Estimated by a model fitted to DFT

| compound | functional | remark | W_sep [J/m^2] |
|---|---|---|---|
| tetragonal CsN3(110)/orthorhombic YCuS2(001) | ML-estimated r2SCAN+rVV10 | - | 0.41 |
| cubic ZrB12(111)/TiO2(101) [I4_1/amd] | ML-estimated r2SCAN+rVV10 | this method failed a lab check: work of separation | 1.64 |
| orthorhombic PtSi(011)/trigonal PdTe2(0001) | ML-estimated r2SCAN+rVV10 | - | 1.23 |
| Pm-3n V3Sn(100) on R-3 ZnTiO3(10-14) | ML-estimated r2SCAN+rVV10 | this method failed a lab check: work of separation | 2.04 |